Machine-learning estimates, not calculations

hexagonal NbSi2 (10-11) deposited on cubic KI (100) by ML-r²SCAN+rVV10 (remark: this method failed a lab check: work of separation) => ideal work of separation 0.35 J m⁻²
R-3 ZnPdF6(0001) on P-3m1 PtS2(0001) by ML-r²SCAN+rVV10 => ideal work of separation 0.32 J m⁻²
tetragonal NbIr (100) deposited on tetragonal RuIn3 (001) by ML-r²SCAN+rVV10 (remark: this method failed a lab check: work of separation) => ideal work of separation 3.4 J m⁻²
P63/mmc Ti(0001) on Pm-3m BaNbO3(100) by ML-r²SCAN+rVV10 => ideal work of separation 3.34 J m⁻²
monoclinic NbSb2 (001) deposited on cubic HoN (100) by ML-r²SCAN+rVV10 (remark: this method failed a lab check: work of separation) => ideal work of separation 1.93 J m⁻²
tetragonal ZrS (001) deposited on cubic Ta3Al2C (100) by ML-r²SCAN+rVV10 => ideal work of separation 1.87 J m⁻²
cubic SrTl (100) deposited on orthorhombic FeB (110) by ML-r²SCAN+rVV10 => ideal work of separation 1.81 J m⁻²
Pd (111)–IrO2 (100) interface by ML-r²SCAN+rVV10 (remark: this method has passed no lab check, and failed one on pairs that react) => ideal work of separation 2.36 J m⁻²
cubic C (111) deposited on cubic BAs (100) by ML-r²SCAN+rVV10 => ideal work of separation 4.02 J m⁻²
P63/mmc Ta2AlC(0001) on I4/mmm Sr2TiO4(001) by ML-r²SCAN+rVV10 (remark: this method failed a lab check: work of separation) => ideal work of separation 1.37 J m⁻²
cubic HfC (100) deposited on tetragonal Mo3B2 (110) by ML-r²SCAN+rVV10 => ideal work of separation 4.32 J m⁻²
tetragonal ZrH2 (112) deposited on InSe (0001) [P-6m2] by ML-r²SCAN+rVV10 (remark: this method failed a lab check: work of separation) => ideal work of separation 0.95 J m⁻²
cubic V (110) deposited on hexagonal Pt2B (0001) by ML-r²SCAN+rVV10 => ideal work of separation 5.22 J m⁻²
tetragonal TiSb2 (112) deposited on cubic CoSi (111) by ML-r²SCAN+rVV10 => ideal work of separation 2.49 J m⁻²
cubic Mo3Ga (100) deposited on TiSi2 (001) [Cmcm] by ML-r²SCAN+rVV10 => ideal work of separation 3.64 J m⁻²
tetragonal NbP (001) deposited on tetragonal WSi2 (101) by ML-r²SCAN+rVV10 => ideal work of separation 4.22 J m⁻²
monoclinic Pt6Si5 (001) deposited on cubic CdS (110) by ML-r²SCAN+rVV10 (remark: this method failed a lab check: work of separation) => ideal work of separation 1.06 J m⁻²
V (110)–Ta2O5 (110) interface by ML-r²SCAN+rVV10 (remark: this method failed a lab check: a work of adhesion's change between two substrates) => ideal work of separation 2.49 J m⁻²
cubic Rh (110) deposited on trigonal SiO2 (10-11) by ML-r²SCAN+rVV10 (remark: this method failed a lab check: work of separation) => ideal work of separation 2.27 J m⁻²
Bi (0001)–NiSi2 (111) interface by ML-r²SCAN+rVV10 (remark: this method has passed no lab check, and failed one on pairs that react) => ideal work of separation 0.64 J m⁻²
cubic InAs (110) deposited on rhombohedral Sb2Te3 (0001) by ML-r²SCAN+rVV10 => ideal work of separation 0.23 J m⁻²
orthorhombic Pt3Ge2 (001) deposited on hexagonal PdTe (0001) by ML-r²SCAN+rVV10 => ideal work of separation 1.77 J m⁻²
orthorhombic Ca2Si (011) deposited on monoclinic Lu2WO6 (001) by ML-r²SCAN+rVV10 => ideal work of separation 1.79 J m⁻²
rhombohedral PtCoO2 (0001) deposited on orthorhombic Ni2Si (100) by ML-r²SCAN+rVV10 => ideal work of separation 5.33 J m⁻²
Pm-3m ZrRh3(100) on P-3m1 CaCd2Sb2(0001) by ML-r²SCAN+rVV10 (remark: this method failed a lab check: work of separation) => ideal work of separation 2.67 J m⁻²
Fm-3m Ag(110) on R-3m CaCN2(11-20) by ML-r²SCAN+rVV10 (remark: this method failed a lab check: work of separation) => ideal work of separation 0.71 J m⁻²
Fm-3m HfN(100) on P42/mnm NiF2(110) by ML-r²SCAN+rVV10 (remark: this method failed a lab check: work of separation) => ideal work of separation 1.56 J m⁻²
orthorhombic Pd2B (010) deposited on tetragonal Mo5Si3 (101) by ML-r²SCAN+rVV10 => ideal work of separation 3.68 J m⁻²
trigonal BaZnO2 (10-12) deposited on rhombohedral CuCrO2 (01-12) by ML-r²SCAN+rVV10 => ideal work of separation 1.54 J m⁻²
W (111) [Pm-3n] deposited on hexagonal Ho (0001) by ML-r²SCAN+rVV10 => ideal work of separation 4.18 J m⁻²
hexagonal Os (0001) deposited on hexagonal CuI (0001)B by ML-r²SCAN+rVV10 (remark: this method failed a lab check: work of separation) => ideal work of separation 1.68 J m⁻²
P63/mmc Ti(10-11) on Pm-3m YAg(110) by ML-r²SCAN+rVV10 => ideal work of separation 2.79 J m⁻²